Approximate values from a learned model (not simulated directly)

When the (311) surface of Cr5Co8Ga3 (Pm-3m) is calculated with ML-r²SCAN, the surface energy is 2.5 J/m².
We ran ML-r2SCAN+rVV10 with HSE06 band edges on F-43m BP(110) on Pm-3m SrTiO3(110), fit 2 and found that its valence offset (film less substrate) is 2.6 eV.